{"compound": "Fe3SbN4", "space_group": "I-42m", "method": "ML-r²SCAN", "estimated energy band gap [eV]": 0.0}
{"compound": "Ba10In25At2Au3", "space_group": "P1", "method": "ML-r²SCAN", "rigidity modulus [GPa]": 16}
{"compound": "Cs2Pt3HfTe6", "space_group": "R-3m", "method": "ML-r²SCAN", "static relative permittivity": 14}
{"compound": "In0.125Ga0.875As0.125Sb0.875/InP0.9375As0.0625 heterostructure, strained to InAs (001)", "method": "ML-HSE06 + SOC", "remark": "this method failed a lab check", "conduction band offset (InAs0.0625P0.9375 relative to In0.125Ga0.875As0.125Sb0.875) [eV]": -0.3}
{"compound": "BiOBr monolayer supported on Pd(110)", "method": "ML-r2SCAN+rVV10 with HSE06 band edges", "remark": "this method failed a lab check", "φBn [eV]": -0.2}
{"compound": "amorphous BaO on GaN", "method": "ML-r2SCAN with hybrid band edges", "remark": "a learned potential made the glass; this method failed a lab check", "conduction band offset (BaO relative to GaN) [eV]": 0.7}
{"compound": "CdSe/Ga0.3125In0.6875As heterostructure, strained to InP (001)", "method": "ML-HSE06 + SOC", "remark": "this method failed a lab check", "conduction band offset (In0.6875Ga0.3125As relative to CdSe) [eV]": -0.1}
{"compound": "Pb2UTeO8", "space_group": "P2_1/c", "system": "at T = 300 K", "method": "ML-r²SCAN", "monoisotopic lattice thermal conductivity [W m⁻¹ K⁻¹]": 2.3}
{"compound": "amorphous Zr82Ta18 oxide", "method": "ML-r2SCAN+rVV10", "remark": "a learned potential made the glass", "formation energy relative to the pure elements [eV/atom]": -3.5}
{"compound": "Sc3Pd20Ge6", "space_group": "Fm-3m", "method": "ML-r²SCAN", "E_form [eV/atom]": -0.7}
{"compound": "Tl(0001)/ThO2(110) (fluorite type)", "method": "ML-r2SCAN+rVV10 with HSE06 band edges", "φBn [eV]": 3.0}
{"compound": "hafnium tungstate", "space_group": "P2_13", "system": "N substitutional on O", "method": "ML-HSE06", "remark": "further charges may be stable", "(0/-) CTL above the VBM [eV]": 2.1}
{"compound": "Ti3TaSi2", "space_group": "P4/mmm", "method": "ML-r²SCAN", "plasma energy ħω_p [eV]": 3.6}
{"compound": "Y3InO6(10-14) surface", "space_group": "R-3", "method": "ML-r²SCAN", "specific surface energy [J m-2]": 1.4}
{"compound": "AlGdWO6", "space_group": "P-31c", "system": "neutral vacant O site, at the O-rich extreme", "method": "ML-r²SCAN", "ΔEf [eV]": 5.8}
{"compound": "Cu3Au(111) on Li3PO4(010) (lithiophosphate structure)", "method": "ML-r2SCAN+rVV10", "remark": "this method failed a lab check", "ideal work of separation (W_sep) [J m-2]": 0.6}
{"compound": "Ba4ZnAl", "space_group": "P4/mmm", "method": "ML-r2SCAN+rVV10", "rigidity modulus [GPa]": 10}
{"compound": "BaAg2Au3(112) surface", "space_group": "Cmcm", "method": "ML-RPBE", "DFT (RPBE) adsorption energy for H* [eV]": 0.1}
{"compound": "Li3YIn4", "space_group": "P321", "method": "ML-r²SCAN", "rigidity modulus [GPa]": 26}
{"compound": "Ag2SiTeO6", "space_group": "R3", "method": "ML-r²SCAN", "remark": "without LO-TO splitting", "top zone-centre optical mode [1/cm]": 750}
{"compound": "glassy 27.4B2O3–49.7SrO–22.9SiO2 (mol%)", "method": "ML-r2SCAN+rVV10", "remark": "a learned potential made the glass", "Young's modulus of elasticity [GPa]": 53}
{"compound": "Mg6Rh2Ag", "space_group": "P-3m1", "method": "ML-r²SCAN", "E_form [eV/atom]": -0.3}
{"compound": "RbNa2BN2", "space_group": "I4/mmm", "system": "(101) surface", "method": "ML-r²SCAN", "ionization potential [eV]": 1.8}
{"compound": "Ca2MgSiS4", "space_group": "Pmn21", "system": "(110) surface, from the bulk band edges", "method": "ML-r²SCAN", "ionization potential [eV]": 4.1}